Estimated by a model fitted to DFT

At the surrogate HSE06 level, N on O's site next to a vacancy of O in HfO2 [Pca21] (remark: shallow levels aren't counted) shows a location of ε(+3/+1) above the valence band edge of 1.64 eV.
According to ML-predicted HSE06, the Ge_Hf-P_Hf complex in HfZrO4 [Pc] (an ordered alloy) (remark: shallow levels aren't counted) has a thermodynamic charge transition level (-1/-3) from the valence band of 4.52 eV.